These calculated values have been blurred a little, so none is exact

α-Al2O3, interstitial In atom carrying total charge +1 by approximate HSE06 → migration energy (along [0 0 1]) 1.89 eV
HfO2 in Pca21, complex of Si at a site normally held by Hf and O at an interstitial site at nearest-neighbour separation by approximate HSE06 (remark: the host may rearrange around O_i(+2)) → binding energy (positive if they attract) (Si_Hf(0) + O_i(+2) → Si_Hf–O_i(+2)) 1.58 eV
monoclinic ZrO2, one La atom in place of a host Zr atom next to one F atom in an interstitial position by approximate HSE06 (remark: La_Zr–F_i(+1) can rearrange into a lower defect; the host may rearrange around La_Zr–F_i(+1); a lower state of La_Zr–F_i(+1) may be missing; the host may rearrange around La_Zr–F_i(0)) → position of the +1/0 level above the VBM 0.68 eV
4H-SiC in P63mc, B_Si-V_C pair by approximate HSE06 → pair binding energy (B_Si(-1) + v_C(0) → B_Si–v_C(-1)) 0.98 eV
wurtzite GaN, Mg on the Ga site next to a missing Ga atom by approximate HSE06 (remark: Mg_Ga–v_Ga(+2) can rearrange into a lower defect; the host may rearrange around Mg_Ga–v_Ga(+2); Mg_Ga–v_Ga can rearrange into a lower defect) → Fermi-level-dependent binding energy at the valence band's top 1.96 eV
Si in Fd-3m, Zr migration by the interstitial mechanism, diamond-cubic, charge +1, unpaired electrons: 3 by approximate HSE06 (remark: If the spin changes on the way, to 1 unpaired electrons, the barrier in r2SCAN could be as low as 2.15 eV; If the spin changes on the way, to 1 unpaired electrons, the barrier in HSE06 could be as low as 2.20 eV) → kinetic barrier to long-range diffusion (in all three dimensions) 2.78 eV
wurtzite AlN, Zr substituting for Al paired with a vacancy on the N site by approximate HSE06 → binding energy of the +2 complex -0.16 eV